ML estimates for known or invented materials

compound	space group	functional	predicted energy gap [eV]
CsKAgO₄N	P2, monoclinic	ML-DFT-HSE06	2.2
Ti₂Eu₃O₅	Immm, orthorhombic	ML-DFT-HSE06	0.0
Ti₂CaBi₂PbO₉	P3c1, trigonal	ML-DFT-HSE06	3.6
Na2PoSiO5	I4mm	ML-DFT-HSE06	3.4
MoZn₂YO₆	P4/nmm, tetragonal	ML-DFT-HSE06	1.6
V₂K₃Cl₉	P6₃/m, hexagonal	ML-DFT-HSE06	2.8
In₇Cl₉	Pa3̄, cubic	ML-DFT-HSE06	2.7
Pb15PdSi32	P1	ML-DFT-HSE06	0.2
GaVS₂O₂	C2/m, monoclinic	ML-G0W0 with spin-orbit coupling	1.6
GaAuCa₂O₅	P6₃/mmc, hexagonal	ML-G0W0 with spin-orbit coupling	3.4
CaP₂O₆	C2/c, monoclinic	ML-DFT-HSE06	7.7
Li2As3AuSe3	P-1	ML-G0W0 with spin-orbit coupling	1.5
BaSb₄Te₅	R3̄m, rhombohedral	ML-DFT-HSE06	0.1
Sc₂Au₂Ba₃O₅	I2₁3, cubic	ML-G0W0 with spin-orbit coupling	2.7
InLuTe₃	Pnma, orthorhombic	ML-HSE06+D3	1.4
Ba2LaUO6	I4/m	ML-DFT-HSE06	3.9
Cs2U3NbO12	C2/m	ML-DFT-HSE06	3.0
W₃Lu₂O₁₂	P2₁3, cubic	ML-DFT-HSE06	6.3
HfMg₃O₅	Pmn2₁, orthorhombic	ML-HSEsol	4.9
Rb6BaMg2Al3F23	P-1	ML-GW (G₀W₀@r2SCAN)	7.0
V₂ThBaO₈	P321, trigonal	ML-DFT-HSE06	5.1
Zn₂TiNa₆Ge₂As₂	R3m, rhombohedral	ML-GW (G₀W₀@HSE06)	0.9
Bi₂Si₃O₉	P6₃/m, hexagonal	ML-DFT-HSE06	5.2
Ce₃GeTe₂	P6̄m2, hexagonal	ML-DFT-HSE06	0.0